According to ML-DFT-r2SCAN, melt-quenched amorphous SnO2–Ga2O3–ZrO2 (60.2 mol% SnO2, 20.5 mol% Ga2O3, 19.3 mol% ZrO2) (remark: a learned potential made the glass) has an ε(0) of 14.7. At the ML-DFT-r2SCAN level, melt-quenched amorphous Ge19Te41Se40 (at.%) (remark: a learned potential made the glass) shows an ε(0) of 15.6. According to ML-DFT-r2SCAN, amorphous Si60Hf40 oxide (remark: a learned potential made the glass) has an ε(0) of 7.6. At the ML-DFT-r2SCAN level, melt-quenched amorphous Ti29Te71 (at.%) (remark: a learned potential made the glass) shows an ε(0) of 26.7. According to ML-DFT-r2SCAN, amorphous Cu71La29 oxide (remark: a learned potential made the glass) has an ε(0) of 17.5. At the ML-DFT-r2SCAN level, amorphous Te35Sn30In22Zn13 oxide (remark: a learned potential made the glass) shows an ε(0) of 15.7. According to ML-DFT-r2SCAN, melt-quenched amorphous Ta2O5–Y2O3–HfO2 (48.3 mol% Ta2O5, 24.1 mol% Y2O3, 27.6 mol% HfO2) (remark: a learned potential made the glass) has an ε(0) of 19.0. According to ML-DFT-r2SCAN, melt-quenched amorphous CaO–MgO–HfO2 (61 mol% CaO, 31 mol% MgO, 8 mol% HfO2) (remark: a learned potential made the glass) has an ε(0) of 13.6. According to ML-DFT-r2SCAN, melt-quenched amorphous SiO2–Nb2O5–HfO2 (60 mol% SiO2, 17.6 mol% Nb2O5, 22.4 mol% HfO2) (remark: a learned potential made the glass) has an ε(0) of 8.7. At the ML-DFT-r2SCAN level, amorphous Ta55Pb29Al16 oxide (remark: a learned potential made the glass) shows an ε(0) of 17.6. At the ML-DFT-r2SCAN level, amorphous Cu67La28Si5 oxide (remark: a learned potential made the glass) shows an ε(0) of 16.9. At the ML-DFT-r2SCAN level, amorphous Si54Co28Al18 oxynitride with 33% N (remark: a learned potential made the glass) shows an ε(0) of 8.0. According to ML-DFT-r2SCAN, melt-quenched amorphous Sr0.67Ca0.24Y0.09O0.45N0.4 (remark: a learned potential made the glass) has an ε(0) of 16.4. According to ML-DFT-r2SCAN, melt-quenched amorphous B36H15N27Si22 (2.419 g/cm3) (remark: a learned potential made the glass) has an ε(0) of 11.3. At the ML-DFT-r2SCAN level, melt-quenched amorphous B0.52Al0.32La0.16O0.56N0.63 (remark: a learned potential made the glass) shows an ε(0) of 10.6. According to ML-DFT-r2SCAN, melt-quenched amorphous As41Se20S39 (at.%) (remark: a learned potential made the glass) has an ε(0) of 9.6. According to ML-DFT-r2SCAN, amorphous Si76Y18N6 oxynitride with 43% N (remark: a learned potential made the glass) has an ε(0) of 9.1. According to ML-DFT-r2SCAN, melt-quenched amorphous Nb12Ge29As59 (at.%) (remark: a learned potential made the glass) has an ε(0) of 19.5. At the ML-DFT-r2SCAN level, melt-quenched amorphous In51H49 (at.%, 1.790 g/cm3) (remark: a learned potential made the glass) shows an ε(0) of 16.7. At the ML-DFT-r2SCAN level, melt-quenched amorphous SnO2–Ta2O5 (69.3 mol% SnO2, 30.7 mol% Ta2O5) (remark: a learned potential made the glass) shows an ε(0) of 16.0. At the ML-DFT-r2SCAN level, melt-quenched amorphous Si0.53Ti0.47O1.06N0.62 (remark: a learned potential made the glass) shows an ε(0) of 13.8. According to ML-DFT-r2SCAN, melt-quenched amorphous ZnO–BaO–La2O3 (83.8 mol% ZnO, 11.5 mol% BaO, 4.7 mol% La2O3) (remark: a learned potential made the glass) has an ε(0) of 14.1. According to ML-DFT-r2SCAN, melt-quenched amorphous SnO2–Ta2O5–In2O3–HfO2 (77.2 mol% SnO2, 12.9 mol% Ta2O5, 4.1 mol% In2O3, 5.8 mol% HfO2) (remark: a learned potential made the glass) has an ε(0) of 15.7. According to ML-DFT-r2SCAN, amorphous Sn49Sc44Ta7 oxide (remark: a learned potential made the glass) has an ε(0) of 17.1.